Surrogate-model predictions

formula	method	remark	interfacial work of separation [J/m^2]
Fm-3m Rh2P(111) on Fm-3m Ag(111)	ML-predicted r²SCAN+rVV10	-	2.2
tetragonal ZnGa2Se4(100) deposited on tetragonal Cu2HgGeS4(001)	ML-predicted r²SCAN+rVV10	-	0.3
monoclinic NiPS3(001) deposited on rhombohedral CaPdF6(01-12)	ML-predicted r²SCAN+rVV10	-	0.3
interface between Zn(0001) and MoO2(010)	ML-predicted r²SCAN+rVV10	this method has passed no lab check, and failed one on pairs that react	0.7
tetragonal FePt(001) deposited on hexagonal ZrNi3(10-11)	ML-predicted r²SCAN+rVV10	-	5
R-3m MoB2(10-11) on I41md TaAs(001)	ML-predicted r²SCAN+rVV10	-	5
cubic YbHg(110) deposited on cubic antiperovskite K3OI(100)	ML-predicted r²SCAN+rVV10	this method failed a lab check: work of separation	1.3
F-43m AlSb(110) on P42/ncm AuBr(001)	ML-predicted r²SCAN+rVV10	-	0.4
hexagonal VB2(10-11) deposited on cubic BAs(110)	ML-predicted r²SCAN+rVV10	this method failed a lab check: work of separation	2
rhombohedral KYS2(0001) deposited on MoSi2-type OsAl2(110)	ML-predicted r²SCAN+rVV10	-	0.4
B1 LiF(100) deposited on tetragonal Ba2SnO4(001)	ML-predicted r²SCAN+rVV10	-	0.5
hexagonal Pd2Ge(10-10) deposited on tetragonal BaHI(001)	ML-predicted r²SCAN+rVV10	this method failed a lab check: work of separation	0.6
full-Heusler Co2FeAl(110) deposited on 1:2 ordered perovskite Ba3MgNb2O9(11-20)	ML-predicted r²SCAN+rVV10	this method failed a lab check: work of separation	1.3
I-43d Sc4C3(110) on I-42d CuGaS2(110)	ML-predicted r²SCAN+rVV10	-	2.4
orthorhombic Zr3AlN(001) deposited on tetragonal Bi2O2Se(103)	ML-predicted r²SCAN+rVV10	this method failed a lab check: work of separation	2.8
Fm-3m LaS(100) on I4/m Ti5Se4(110)	ML-predicted r²SCAN+rVV10	-	1
trigonal ZrTe2(0001) deposited on orthorhombic ScAlN2(100) [wurtzite (11-20)]	ML-predicted r²SCAN+rVV10	this method failed a lab check: work of separation	0.7
Li(110) on CoSi2(111) (fluorite structure)	ML-predicted r²SCAN+rVV10	this method has passed no lab check, and failed one on pairs that react	2.5
P63/mmc ZrNi3(10-10) on I4/mmm BaO2(110)	ML-predicted r²SCAN+rVV10	this method failed a lab check: work of separation	2.7
I41/amd WB(001) on P42/nmc HfO2(001)	ML-predicted r²SCAN+rVV10	this method failed a lab check: work of separation	1.5
interface between CuAu(101) and polar orthorhombic hafnia-structured HfO2(110)	ML-predicted r²SCAN+rVV10	this method failed a lab check: a work of adhesion's change between two substrates	1.2
cubic TiC(100) deposited on CsCl-type YAg(110)	ML-predicted r²SCAN+rVV10	-	2.4
cubic LaH2(111) deposited on cubic AcH2(111)	ML-predicted r²SCAN+rVV10	-	1.6
Re(0001) on ZrO2(100) (polar orthorhombic hafnia structure)	ML-predicted r²SCAN+rVV10	this method failed a lab check: a work of adhesion's change between two substrates	1.8